Task: estimate the ML-r²SCAN result for tetragonal B43FeGaHf7Mg14 (P-4m2, #115).
Answer: heat of formation -0.44 eV atom⁻¹

Task: estimate the ML-r²SCAN result for Ta7MoAu7O30 (C2/m).
Answer: hole effective mass mp* 3.7 m_e

Q: What does ML-r²SCAN give for monoclinic C3CoFe6Sc6Si7 (C2/m, #12)?
A: The heat of formation is -0.58 eV atom⁻¹.

Q: What does ML-r2SCAN with HSE06 band edges give for a N-on-Sn antisite defect (N_Sn) in monoclinic Al2CdN4Sn (Pc, #7) (remark: further charges may be stable)?
A: The (0/-1) CTL above the VBM is 2.27 eV.